Surrogate-model predictions

CuBS₂(101)/CdP₂(100) by estimated r²SCAN+rVV10 => work of separation 1 J/m2